To the reader: each result here is what a machine-learned model estimates the named functional would give, not a calculation or measurement. Some random noise has been added.

Estimated HSE06 | an extra Fe atom between lattice sites held at the vacancy-dopant cluster Sn2V in Ge (Fd-3m) | capture energy (drop in energy on adding one neutral interstitial to the neutral cluster) | about 2.7 eV
With the estimated HSE06 functional, the neutral-pair binding energy (positive when the pair is more stable than its separate neutral parts) for the S-on-O substitution as a nearest neighbour of Re substituting for Al in LaAlO3 works out to 1.0 eV.
The interfacial work of separation that estimated r2SCAN+rVV10 assigns to the W(110)/S-ended 211 MAX-type Ti2SC(0001) interface after the addition of 6.8 Al atoms per square nanometre (remark: this method has passed no lab check, and failed one on pairs that react) is about 2.2 J/m2.
When the 1NN complex of one Li atom in an interstitial position with an interstitial H atom in bixbyite In2O3 is treated with estimated HSE06, the complex binding energy (sum of the two neutral formation energies minus that of the neutral pair) is 0.4 eV.
The binding energy (drop in energy from two distant neutral defects to one neutral pair) obtained with estimated HSE06 for the Sc_i defect and a single Co atom replacing B in adjacent positions in the cubic BN lattice is 4.6 eV.
If estimated r2SCAN is used for substitutional Bi on the Si site at the Si(001) face beneath a layer of Nb4N5 (remark: an idealized interface), the resulting segregation energy (final minus initial energy as the dopant leaves the semiconductor interior for the best interface site) is -1.15 eV.
